Estimated by a model fitted to DFT

{"formula": "CoPt(001) grown on VTc(110)", "xc": "surrogate r2SCAN+rVV10", "work of separation [J/m²]": 5}
{"formula": "ZrB2(0001) grown on YSF(0001)", "xc": "surrogate r2SCAN+rVV10", "remark": "this method failed a lab check: work of separation", "work of separation [J/m²]": 1.4}
{"formula": "Pm-3m PdCu3(111) on P63mc CdSe(0001)A", "xc": "surrogate r2SCAN+rVV10", "remark": "this method failed a lab check: work of separation", "work of separation [J/m²]": 1.1}
{"formula": "Th3N4(0001) grown on AgScSe2(0001)", "xc": "surrogate r2SCAN+rVV10", "work of separation [J/m²]": 1.2}
{"formula": "AlGa3N4(010) [wurtzite (11-20)] grown on ZnSnF6(01-12)", "xc": "surrogate r2SCAN+rVV10", "work of separation [J/m²]": 1.1}
{"formula": "P-421c Pd4S(100) on P63/mmc Zr(0001)", "xc": "surrogate r2SCAN+rVV10", "work of separation [J/m²]": 4.7}
{"formula": "YZn(110) grown on Ca2Ta2O7(110)", "xc": "surrogate r2SCAN+rVV10", "remark": "this method failed a lab check: work of separation", "work of separation [J/m²]": 1.4}
{"formula": "SrO(100) grown on BAs(110)", "xc": "surrogate r2SCAN+rVV10", "work of separation [J/m²]": 0.5}